Properties predicted by machine learning for real and hypothetical materials (not simulated directly)

Task: estimate the ML-hybrid DFT (HSE06) result for LiSb$_{2}$PaO$_{6}$ (R3, no. 146).
Answer: estimated electronic band gap 3.93 eV